Estimates, from a fitted model

ML-estimated highest phonon frequency [cm⁻¹]:
Ta2CuO6 is 900
Cu2FeSnTe4 is 210
Ba4Sb3Te8Cl is 170
Ta3Te is 220
HoTiSe3 is 260
CsNa2BN2 is 1500
TiAlBi0.7Nd0.3PbO6 is 820
MgSnP14 is 520
K3Ho2ScW4O18 is 960
Sr2CuSe3 is 210
ScAlSi is 400
CeOsO4 is 720
RbZnP is 320
Ba2LaTaS6 is 420
TiSiS4 is 590
Eu0.94Yb0.06Fe3B4O12 is 1300
Li4Si5O12 is 1100
Sr2Fe0.76Co0.24TeO6 is 760
V6Fe7Ni3SbO28 is 840
Li2PbBr6 is 260
Eu2P2Pt4S11Se is 560
TaGeP is 390
KFeAgPO5 is 1100
AsPb3I3O4 is 740
ZnHf2Se4 (I-4) is 230
Ba2Mn3S2 is 300
Sc0.04Al0.96N is 780
LaSiO is 560
CuMoSi4 is 450
KCrSi2O6 is 1100
Rb2LiFe(CN)6 is 2100
YGa3(BSe3)4 is 830